Sn2TaS6 (C2/m) was studied in ML-r²SCAN+rVV10, where its reflectance (λ = 450 nm) equals 26.5 %.
La6NiPt2 (P21/c) was studied in ML-r²SCAN, where its reflectance (λ = 450 nm) equals 46.8 %.
Within ML-r²SCAN, SrCaInGa (F-43m) is found to have a reflectance (λ = 450 nm) of 58.2 %.
Within ML-r²SCAN, Ga3Co2Cu4Au3 (Cm) is found to have a reflectance (λ = 450 nm) of 55.7 %.
Within ML-r²SCAN+rVV10, La2RhCu (P21/m) is found to have a reflectance (λ = 450 nm) of 50.8 %.
Within ML-r²SCAN+rVV10, Sc2Zn2Bi3 (C2/m) is found to have a reflectance (λ = 450 nm) of 53.5 %.
Ta4NiP (C2/m) was studied in ML-r²SCAN, where its reflectance (λ = 450 nm) equals 51.6 %.
AuAl2 (I4/mmm) was studied in ML-r²SCAN, where its reflectance (λ = 450 nm) equals 43.0 %.
Within ML-r²SCAN, La3YbCu2AuN3 (P4/mmm) is found to have a reflectance (λ = 450 nm) of 32.7 %.
Within ML-r²SCAN, Ba2Ag3GaPb4 (P-4m2) is found to have a reflectance (λ = 450 nm) of 50.5 %.
NbRh2Te6 (C2/m) was studied in ML-r²SCAN+rVV10, where its reflectance (λ = 450 nm) equals 47.6 %.
Ru3Au2Sn (Cmmm) was studied in ML-r²SCAN, where its reflectance (λ = 450 nm) equals 57.5 %.